Surrogate-model predictions for possibly hypothetical materials.

amorphous S-Se-Sb (11 at.% Se and 4 at.% Sb, balance S) was studied in ML-HSE (remark: a learned potential made the glass), where its estimated band gap (tail states excluded) equals 2.90 eV.
Within ML-r²SCAN, amorphous AlSiLaON (23.1 at.% Al, 11.7 at.% Si, 4.3 at.% La, 53.6 at.% O and 7.3 at.% N) (remark: a learned potential made the glass) is found to have an estimated band gap including tail states of 3.54 eV.